Machine-learning estimates, not calculations

monoclinic Ga2O3, vacancy–Ga complex (V_O–Ga_i); ML-estimated hybrid DFT (HSE06) (remark: shallow levels aren't counted); transition level above valence band (+5/+3): 1.47 eV
rutile (TiO2), N–Sr complex (N_O–Sr_Ti); ML-estimated hybrid DFT (HSE06) (remark: shallow levels aren't counted); transition level above valence band (+5/+3): 0.87 eV
monoclinic ZrO2 (P21/c), La on Zr's site next to interstitial O; ML-hybrid DFT (HSE06) (remark: shallow levels aren't counted); transition level above valence band (+1/-1): 1.29 eV
m-HfO2, N–N complex (N_O–N_O); ML-hybrid DFT (HSE06) (remark: shallow levels aren't counted); transition level above valence band (+4/+3): 1.28 eV
ZrSiO4 (I41/amd), Na on Si's site next to Ta on Si's site; estimated hybrid DFT (HSE06) (remark: shallow levels aren't counted); transition level above valence band (-2/-3): 6.17 eV
3C-SiC (F-43m), interstitial Cl next to interstitial Fe; ML-hybrid DFT (HSE06) (remark: shallow levels aren't counted); transition level above valence band (+3/+2): 0.05 eV
cubic Sc2O3 (Ia-3), Be on Sc's site next to Re on Sc's site; ML-hybrid DFT (HSE06) (remark: shallow levels aren't counted); transition level above valence band (+1/0): 3.46 eV
molybdenite (MoS2) (P63/mmc, no. 194), Sn–H complex (Sn_Mo–H_i); estimated hybrid DFT (HSE06) (remark: shallow levels aren't counted); transition level above valence band (0/-1): 0.06 eV